Approximate values from a learned model for materials that may not exist (not simulated directly):

Calculations on V3B2 on a Si (111) substrate with ML-r2SCAN with HSE06 band edges (remark: this method failed a lab check) yield an n-type Schottky barrier height of 0.50 eV.
With ML-r2SCAN with HSE06 band edges, we obtain for W5Si3 on a Si (100) substrate, with interfacial Cl (remark: this method failed a lab check) an n-type Schottky barrier height of 0.56 eV.
Calculations on Sc3RuC4 on a 6H-SiC (0001) substrate with ML-r2SCAN with HSE06 band edges (remark: this method failed a lab check) yield an n-type Schottky barrier height of 1.09 eV.
Calculations on ZrAs on an AlGaN2 (0001) substrate with ML-r2SCAN with HSE06 band edges (remark: this method failed a lab check) yield an n-type Schottky barrier height of 1.55 eV.
With ML-r2SCAN with HSE06 band edges, we obtain for Zr3Si2 on a GaN (000-1) substrate (remark: this method failed a lab check) an n-type Schottky barrier height of 0.76 eV.
With ML-r2SCAN with HSE06 band edges, we obtain for LaRh2 on a Si (100) substrate (remark: this method failed a lab check) an n-type Schottky barrier height of 0.50 eV.
Calculations on VPt3 on a β-Ga2O3 (001) substrate with ML-r2SCAN with HSE06 band edges (remark: this method failed a lab check) yield an n-type Schottky barrier height of 0.49 eV.
With ML-r2SCAN with HSE06 band edges, we obtain for HfPd3 on an InGaAs2 (001) substrate (remark: this method failed a lab check) an n-type Schottky barrier height of 0.02 eV.
Calculations on Hf5Si3 on a H-terminated diamond (100) substrate with ML-r2SCAN with HSE06 band edges (remark: this method failed a lab check) yield an n-type Schottky barrier height of 4.82 eV.
Calculations on TaB on a 4H-SiC (0001) substrate with ML-r2SCAN with HSE06 band edges (remark: this method failed a lab check) yield an n-type Schottky barrier height of 1.34 eV.
Calculations on MnAlGe on an AlN (10-10) substrate with ML-r2SCAN with HSE06 band edges (remark: this method failed a lab check) yield an n-type Schottky barrier height of 2.48 eV.
With ML-r2SCAN with HSE06 band edges, we obtain for HfAl3 on a GaN (0001) substrate (remark: this method failed a lab check) an n-type Schottky barrier height of 0.29 eV.
With ML-r2SCAN with HSE06 band edges, we obtain for Ca5Ge3 on InAlAs2(001) (remark: this method failed a lab check) an n-type Schottky barrier height of 0.32 eV.
Calculations on Hf5Ge3 on an AlN (10-10) substrate with ML-r2SCAN with HSE06 band edges (remark: this method failed a lab check) yield an n-type Schottky barrier height of 2.38 eV.
Calculations on TiNi3 on Si(111), with segregated Pd with ML-r2SCAN with HSE06 band edges (remark: this method failed a lab check) yield an n-type Schottky barrier height of 0.60 eV.
Calculations on Pd2Ga on a CdZnTe2 (001) substrate with ML-r2SCAN with HSE06 band edges (remark: this method failed a lab check) yield an n-type Schottky barrier height of 0.73 eV.
With ML-r2SCAN with HSE06 band edges, we obtain for TiN on a Ge (111) substrate (remark: this method failed a lab check) an n-type Schottky barrier height of 0.65 eV.
Calculations on LaPd5 on an InAs (100) substrate with ML-r2SCAN with HSE06 band edges (remark: this method failed a lab check) yield an n-type Schottky barrier height of -0.46 eV.
With ML-r2SCAN with HSE06 band edges, we obtain for Mg2La on N-terminated diamond(001) (remark: this method failed a lab check) an n-type Schottky barrier height of 3.50 eV.
With ML-r2SCAN with HSE06 band edges, we obtain for Hf2Au on Ge(001) (remark: this method failed a lab check) an n-type Schottky barrier height of 0.41 eV.
Calculations on NbNi3 on a Si (111) substrate, with interfacial Pd with ML-r2SCAN with HSE06 band edges (remark: this method failed a lab check) yield an n-type Schottky barrier height of 0.59 eV.
With ML-r2SCAN with HSE06 band edges, we obtain for Nb3Au2 on GaN(000-1) (remark: this method failed a lab check) an n-type Schottky barrier height of 1.02 eV.
Calculations on RhSn on a 6H-SiC (0001) substrate with ML-r2SCAN with HSE06 band edges (remark: this method failed a lab check) yield an n-type Schottky barrier height of 1.22 eV.
With ML-r2SCAN with HSE06 band edges, we obtain for VGe2 on a ZnO (10-10) substrate (remark: this method failed a lab check) an n-type Schottky barrier height of -0.16 eV.
Calculations on PtSn4 on an α-Ga2O3 (0001) substrate with ML-r2SCAN with HSE06 band edges (remark: this method failed a lab check) yield an n-type Schottky barrier height of 1.39 eV.
Calculations on RhSi on a 4H-SiC (000-1) substrate with ML-r2SCAN with HSE06 band edges (remark: this method failed a lab check) yield an n-type Schottky barrier height of 1.47 eV.
With ML-r2SCAN with HSE06 band edges, we obtain for CuAl on a CdZnTe2 (001) substrate (remark: this method failed a lab check) an n-type Schottky barrier height of 0.52 eV.
Calculations on HfRh3 on a diamond (111) substrate with ML-r2SCAN with HSE06 band edges (remark: this method failed a lab check) yield an n-type Schottky barrier height of 4.22 eV.
With ML-r2SCAN with HSE06 band edges, we obtain for TiRe on a N-terminated diamond (110) substrate (remark: this method failed a lab check) an n-type Schottky barrier height of 2.78 eV.
With ML-r2SCAN with HSE06 band edges, we obtain for TaV2 on a Ga2AsP (001) substrate (remark: this method failed a lab check) an n-type Schottky barrier height of 1.06 eV.
Calculations on TiRu on a 4H-SiC (000-1) substrate with ML-r2SCAN with HSE06 band edges (remark: this method failed a lab check) yield an n-type Schottky barrier height of 1.71 eV.
Calculations on NiSb2 on a β-Ga2O3 (001) substrate with ML-r2SCAN with HSE06 band edges (remark: this method failed a lab check) yield an n-type Schottky barrier height of 1.00 eV.